Machine-learning estimates, not calculations

Compound  Functional  Remark  Work of separation [J/m²]
β-YSF(10-10) deposited on tetragonal barium titanate (100)  ML-estimated r2SCAN+rVV10  -  0.53
B2 VTc(111) deposited on cubic vanadium nitride (100)  ML-estimated r2SCAN+rVV10  -  3.13
hexagonal Nb3S4(11-20) deposited on cubic iron(111)  ML-estimated r2SCAN+rVV10  -  2.09
hexagonal molybdenum monocarbide (11-20) deposited on cubic BaMoO3(111)  ML-estimated r2SCAN+rVV10  -  3.94
antiperovskite Ti3InN(100) deposited on bcc lithium(100)  ML-estimated r2SCAN+rVV10  -  1.57
CuZn(110) on GeO2(101) (rutile structure)  ML-estimated r2SCAN+rVV10  this method failed a lab check: a work of adhesion's change between two substrates  1.53
Pca21 CoAsS(010) on P-31m BaSb2O6(10-12)  ML-estimated r2SCAN+rVV10  -  0.96
orthorhombic calcium hydride (100) deposited on trigonal beryllium fluoride (10-10)  ML-estimated r2SCAN+rVV10  -  0.95
tetragonal mercuric iodide (001) deposited on cubic strontium selenide (100)  ML-estimated r2SCAN+rVV10  -  0.33
orthorhombic rhodium(III) sulfide (010) deposited on cubic cadmium sulfide (110)  ML-estimated r2SCAN+rVV10  -  0.86
rock-salt neodymium monosulfide (100) deposited on orthorhombic InGaN2(100) [wurtzite (11-20)]  ML-estimated r2SCAN+rVV10  this method failed a lab check: work of separation  2.22
Fd-3m Pd13Te3(100) on Pm-3m RbCaF3(100)  ML-estimated r2SCAN+rVV10  this method failed a lab check: work of separation  0.67
MAX-phase Ti2AlN(0001) deposited on monoclinic cobalt monogermanide (100)  ML-estimated r2SCAN+rVV10  -  4.31
orthorhombic gold(III) oxide (110) deposited on tetragonal barium titanate (100)  ML-estimated r2SCAN+rVV10  -  2.06
calcium(001)/MnP-structured nickel germanide (111)  ML-estimated r2SCAN+rVV10  this method has passed no lab check, and failed one on pairs that react  2.19
L12 trinickel silicide (111) deposited on hexagonal terbium(10-11)  ML-estimated r2SCAN+rVV10  -  3.37
tetragonal Ti5Si4(100) deposited on tetragonal Nb3B2(100)  ML-estimated r2SCAN+rVV10  -  4.8
P2/c ScTaO4(11-1) on Ibam Ba2ZnAs2(010)  ML-estimated r2SCAN+rVV10  -  0.75
P6/mmm YCo5(10-10) on Pbcn Mo2C(010)  ML-estimated r2SCAN+rVV10  -  4.53
orthorhombic chrome carbide (100) deposited on B20 PdGa(100)  ML-estimated r2SCAN+rVV10  -  3.11
tetragonal V3B2(100) deposited on zinc-blende zinc telluride (110)  ML-estimated r2SCAN+rVV10  this method failed a lab check: work of separation  1.99
rhombohedral gallium oxide (10-11) deposited on cubic lead selenide (100)  ML-estimated r2SCAN+rVV10  -  0.8
Pnma Pt3Ge2(001) on Fm-3m ThN(111)  ML-estimated r2SCAN+rVV10  -  3.36
Fm-3m InTe(100) on P63/mmc Ti3AlC2(0001)  ML-estimated r2SCAN+rVV10  -  2.91
I4/m Ti4O5(101) on P-31m PbSb2O6(10-11)  ML-estimated r2SCAN+rVV10  this method failed a lab check: work of separation  4.03
cubic nickel monoaluminide (110) deposited on chalcopyrite CaGeN2(110)  ML-estimated r2SCAN+rVV10  this method failed a lab check: work of separation  1.47
tetragonal CoGa3(100) deposited on B2 ErMg(110)  ML-estimated r2SCAN+rVV10  -  2.83
Na(110) on In2O3(0001) (corundum structure)  ML-estimated r2SCAN+rVV10  this method failed a lab check: a work of adhesion's change between two substrates  1.67
Fm-3m Rb2S(110) on Fm-3m Li2S(110)  ML-estimated r2SCAN+rVV10  -  0.52
Pt3Sn(111)/rock salt-structured zirconium carbide (110)  ML-estimated r2SCAN+rVV10  this method has passed no lab check, and failed one on pairs that react  3.88
cubic FeNi3(100) deposited on orthorhombic dicalcium silicate (100)  ML-estimated r2SCAN+rVV10  this method failed a lab check: work of separation  0.85
P4/nmm HfSiS(001) on P63/mmc Zn(0001)  ML-estimated r2SCAN+rVV10  -  0.49